Surrogate-model predictions

| compound | method | remark | result |
|---|---|---|---|
| Y<sub>5</sub>Ge<sub>3</sub>(10-10) on a LaS(100) substrate | surrogate r²SCAN+rVV10 | - | work of separation per unit area 1.41 J m⁻² |
| Al(111)–BaWO<sub>4</sub>(001) (scheelite structure) interface | surrogate r²SCAN+rVV10 | this method failed a lab check: a work of adhesion's change between two substrates | interface separation energy 0.58 J m⁻² |
| Fm-3m Pt(110) on P3221 SiO2(10-11) | surrogate r²SCAN+rVV10 | this method failed a lab check: work of separation | work of separation per unit area 2.06 J m⁻² |
| cubic GeTe(100) on a Sb<sub>2</sub>AsS<sub>2</sub>(20-1) substrate | surrogate r²SCAN+rVV10 | - | work of separation per unit area 0.4 J m⁻² |
| R-3c Al6Ge5(10-11) on P3121 AlPO4(10-10) | surrogate r²SCAN+rVV10 | - | work of separation per unit area 1.09 J m⁻² |
| Zr<sub>3</sub>AlN(001) on a TiO<sub>2</sub>(110) (P4<sub>2</sub>/mnm) substrate | surrogate r²SCAN+rVV10 | this method failed a lab check: work of separation | work of separation per unit area 2.52 J m⁻² |
| ZnPdF<sub>6</sub>(0001) on a PbBr<sub>2</sub>(001) substrate | surrogate r²SCAN+rVV10 | - | work of separation per unit area 0.81 J m⁻² |
| La(111)–Ga<sub>2</sub>O<sub>3</sub>(11−20) (corundum structure) interface | surrogate r²SCAN+rVV10 | this method failed a lab check: a work of adhesion's change between two substrates | interface separation energy 3.21 J m⁻² |
| Cu<sub>3</sub>Al(001) on a Sr<sub>2</sub>Sn(001) substrate | surrogate r²SCAN+rVV10 | this method failed a lab check: work of separation | work of separation per unit area 1.63 J m⁻² |
| Pd<sub>4</sub>Se(100) on a Bi<sub>2</sub>SiO<sub>5</sub>(100) substrate | surrogate r²SCAN+rVV10 | this method failed a lab check: work of separation | work of separation per unit area 1.73 J m⁻² |
| Sr(10-11) on a Mg<sub>2</sub>NF(001) substrate | surrogate r²SCAN+rVV10 | this method failed a lab check: work of separation | work of separation per unit area 0.86 J m⁻² |
| GaSe(0001) (P6<sub>3</sub>/mmc) on a Tb<sub>2</sub>O<sub>2</sub>Te(101) substrate | surrogate r²SCAN+rVV10 | - | work of separation per unit area 0.4 J m⁻² |